Estimated by a model fitted to DFT

formula; symmetry; system; theory; result
zincblende zinc telluride; -; Ta_i migration, triply positive; estimated r²SCAN; migration barrier 1.54 eV
bixbyite In2O3; Ia-3; In on O's site next to a vacancy of In; surrogate HSE06; association energy (In_O[+2] + Va_In[0] -> (In_O-Va_In)[+2], positive means attraction) 6.84 eV